Surrogate-model predictions

diamond (carbon), Cr interstitial neighboring the Cu interstitial; ML-predicted HSE06 hybrid DFT (remark: shallow levels aren't counted); (+3/+2) CTL above the VBM 0.24 eV
antiferrodistortive strontium titanate, C-on-Ti substitution neighboring a Mo-on-Ti substitution; surrogate HSE06 hybrid DFT (remark: shallow levels aren't counted); (+3/+2) CTL above the VBM 0.4 eV
4H-silicon carbide (space group P6$_3$mc, no. 186), Be-on-C substitution neighboring a La-on-C substitution; ML-predicted HSE06 hybrid DFT (remark: shallow levels aren't counted); (+1/0) CTL above the VBM 1.28 eV
2H-WSe2 (space group P63/mmc), Ga on W's site next to interstitial Cr; estimated HSE06 hybrid DFT (remark: shallow levels aren't counted); acceptor ionization energy (0/-1) 0.52 eV
zircon-type hafnium silicate, In-on-Hf substitution neighboring a Sc-on-Si substitution; ML-HSE06 hybrid DFT (remark: shallow levels aren't counted); (+1/0) CTL above the VBM 0.37 eV
zinc oxide, Ti-on-Zn substitution neighboring a Ti-on-Zn substitution; ML-predicted HSE06 hybrid DFT (remark: shallow levels aren't counted); (+3/+2) CTL above the VBM 1.67 eV
monoclinic hafnium oxide (space group P2$_1$/c, no. 14), P-on-Hf substitution neighboring a Sc-on-Hf substitution; estimated HSE06 hybrid DFT (remark: shallow levels aren't counted); (+1/0) CTL above the VBM 0.59 eV
c-indium oxide, C-on-O substitution neighboring a Cl-on-O substitution; surrogate HSE06 hybrid DFT (remark: shallow levels aren't counted); (+7/+5) CTL above the VBM 1 eV
2H-molybdenum disulfide, Ge-on-Mo substitution neighboring a S vacancy; ML-predicted HSE06 hybrid DFT (remark: shallow levels aren't counted); acceptor ionization energy (0/-1) 0.14 eV
gallium antimonide, Ga on the Sb site neighboring a Na-on-Ga substitution; ML-estimated HSE06 hybrid DFT (remark: shallow levels aren't counted); acceptor ionization energy (0/-1) 0.23 eV
alpha-alumina (space group R-3c, no. 167), Hf-on-Al substitution neighboring a Se-on-O substitution; ML-estimated HSE06 hybrid DFT (remark: shallow levels aren't counted); (+3/+2) CTL above the VBM 0.98 eV
rhombohedral perovskite lanthanum aluminate, Ga-on-Al substitution neighboring a N-on-O substitution; estimated HSE06 hybrid DFT (remark: shallow levels aren't counted); (+3/0) CTL above the VBM 1.33 eV